Estimates, from a fitted model

For each compound: ML-estimated volume per atom [Å³]; ML-estimated shear modulus [gigapascals]; ML-estimated bulk modulus [GPa]
Na5Co2Se5 (I4mm), 24.2 11.1 25
KYO2, 15.93 55 80
NaCsO, 21.7 12.3 29
Ho4P3, 23.1 46.9 90
RuEu2O6, 12.83 49.3 120
KYb3Si2O8F2, 12.84 60 120
BaBSbO5, 13.46 48.6 100
TeP2F14, 14.50 7.4 12
CrP2H10N2Cl2O3, 11.39 11.0 18
NiKH2N3O7, 12.00 12.3 23
In3Ca14Cs2O14, 18.21 40.1 72
Rb4H7Ru2P4O18, 13.32 17.9 31
K2DyCl5, 28.8 9.6 18
CaErTl4Cl9, 29.6 9.6 21
Te2CrCl4, 28.0 9.2 16
Ba4CMo2N7, 17.83 30.4 71
Li3P6N11, 10.12 87 110
Ag5RbTe3, 26.7 11.2 35
La4Se3N2, 25.0 30.8 63
K4FeS3F18, 15.80 7.6 17
NaLaP2H2O6, 12.61 26.3 53
C7.95N0.05H9BrOP, 11.77 3.55 8
SiAlAg2, 16.67 34.0 100
NdSbPdO6, 13.21 58 140
ZnP3C8Se2F5 (#4), 17.45 6.4 12
GaAu2Nb, 16.54 31.4 160
BiNiCa, 22.8 30.1 62
Fe3Ge0.98Sn0.02, 12.32 62 130
ErCsO2, 18.17 46.8 90
ZnNa2O2, 13.49 30.7 62
Ba2Nd2CoW2S12, 22.9 24.7 52
Ge3Pb5Se11, 27.8 13.6 28